Rough figures, taken from calculations and perturbed at random

According to approximate HSE06, Mg substituting for Ga as a nearest neighbour of one Al atom in place of a host Ga atom in wurtzite GaN has a defect-pair binding energy for Al_Ga(0) + Mg_Ga(0) → Al_Ga–Mg_Ga(0) of -0.12 eV.

At the approximate HSE06 level, Zr substituting for Si with the Si monovacancy as its nearest neighbour in α-quartz SiO2 (remark: Zr_Si–v_Si(-2) can rearrange into a lower defect; Zr_Si–v_Si(-2) may not be converged; Zr_Si–v_Si can rearrange into a lower defect; the host may rearrange around v_Si(-2)) shows a binding energy (positive if they attract) (Zr_Si(0) + v_Si(-2) → Zr_Si–v_Si(-2)) of 2.37 eV.

According to approximate HSE06, the nearest-neighbour pair of Ga occupying one Mg site and substitutional F on the O site in rock-salt MgO has a binding energy (Fermi level at the valence band's top) of -0.81 eV.

At the approximate HSE06 level, substitutional Mg on the Ga site immediately neighbouring the V_As defect in cubic GaAs (remark: v_As can rearrange into a lower defect) shows a binding energy of the pair in charge state 0 of 0.79 eV.

At the approximate HSE06 level, a H interstitial beside substitutional O on the F sublattice in CaF2 (space group Fm-3m) (remark: the host may rearrange around O_F(+2)) shows a binding energy (Fermi level at the host's own trapped hole's level) of -1.04 eV.

At the approximate HSE06 level, a vacancy of O next to interstitial H in rhombohedral LaAlO3 (remark: the atom fills the vacancy) shows a pair binding energy (v_O(0) + H_i(+1) → v_O–H_i(+1)) of 3.46 eV.

According to approximate HSE06, the Hf_Zr-Mg_Zr complex in baddeleyite (ZrO2) has a binding energy (positive if they attract) (Hf_Zr(0) + Mg_Zr(-2) → Hf_Zr–Mg_Zr(-2)) of 0.32 eV.

According to approximate HSE06, Al at a site normally held by Ti adjacent to Nb substituting for Ti in anatase TiO2 has a binding energy at E_F = mid-gap of -0.25 eV.